A fitted model's guesses for materials that may not exist (not first-principles results)

compound & space group & theory & remark & result \\
\hline
CuAu(101) on KTaO3(110) (cubic perovskite structure) & - & ML-r2SCAN+rVV10 with HSE06 band edges & - & electron barrier height -0.17 eV \\
YThO$_{2}$N & P3m1 & ML-HSE & - & estimated band gap 3.98 eV \\
Li$_{4}$In$_{7}$AlSn$_{4}$Sb$_{4}$ & P2 & ML-r2SCAN+rVV10 & - & B$_{0}$ 43.7 GPa \\
a-In$_{51}$Ti$_{24}$Se$_{25}$ (at.%) & - & ML-r²SCAN & a learned potential made the glass & static relative permittivity ε$_{r}$ 24.0 \\
CoAl(110) on top of Ga$_{2}$Te$_{5}$(100) & - & ML-r2SCAN+rVV10 with HSE06 band edges & this method failed a lab check & electron barrier height 0.89 eV \\
a-SnO$_{2}$–In$_{2}$O$_{3}$–Ga$_{2}$O$_{3}$ (69.3 mol% SnO$_{2}$, 24.8 mol% In$_{2}$O$_{3}$, 5.9 mol% Ga$_{2}$O$_{3}$) & - & ML-r2SCAN+rVV10 & a learned potential made the glass & mass density 6.62 g/cm³ \\
C2S (Ca$_{2}$SiO$_{4}$) & Fddd & ML-r²SCAN & without LO-TO splitting & maximum zone-center phonon frequency (no LO-TO splitting) 940 cm^-1 \\
crystalline W$_{3}$HfC$_{4}$ on a-HfO$_{2}$ & - & ML-r²SCAN & a learned potential made the glass; this method failed a lab check & EWF 4.04 eV \\